Surrogate-model predictions

{"formula": "orthorhombic ruthenium diarsenide (101)/cubic calcium telluride (100)", "xc": "ML-r2SCAN+rVV10", "work of separation [J/m²]": 0.9}
{"formula": "rhombohedral TlErS2(0001)/orthorhombic YCuS2(001)", "xc": "ML-r2SCAN+rVV10", "work of separation [J/m²]": 0.5}
{"formula": "tetragonal indium bismuthide (001)/tetragonal pentatungsten trisilicide (100)", "xc": "ML-r2SCAN+rVV10", "work of separation [J/m²]": 1.6}
{"formula": "P63/mmc Zr3Al3C5(0001) on Fm-3m ThGe(100)", "xc": "ML-r2SCAN+rVV10", "work of separation [J/m²]": 2}
{"formula": "orthorhombic zirconium monosilicide (010)/cubic ZrCoBi(100)", "xc": "ML-r2SCAN+rVV10", "remark": "this method failed a lab check: work of separation", "work of separation [J/m²]": 2.7}
{"formula": "orthorhombic Cu3Al(100)/cubic ZrRu(110)", "xc": "ML-r2SCAN+rVV10", "work of separation [J/m²]": 3.8}
{"formula": "Pm-3m PdCu3(100) on I4/mmm Ba4Sb2O(001)", "xc": "ML-r2SCAN+rVV10", "remark": "this method failed a lab check: work of separation", "work of separation [J/m²]": 1.5}
{"formula": "Pm-3m ThTe(110) on Im-3m Nb(110)", "xc": "ML-r2SCAN+rVV10", "work of separation [J/m²]": 2.6}